ML-r2SCAN with HSE06's shift gives non-crystalline P–Te (16 at.% P and 84 at.% Te) (remark: a learned potential made the glass; this method failed a lab check) a predicted Tauc optical gap of 0.49 eV.

ML-DFT (r2SCAN) gives amorphous ZrO2 with a CaZr metal gate, with 4.5 interfacial O atoms per nm² (remark: a learned potential made the glass) an unrelaxed work of separation of 3.77 J/m^2.

ML-DFT (r2SCAN) gives a (10-10) slab of hexagonal MgB3 in P63/mmc a workfunction of 3.88 eV.

ML-DFT (r2SCAN) predicts that Ba2Ca2YScAs6 in C2/m has a plasma energy of 2.73 eV.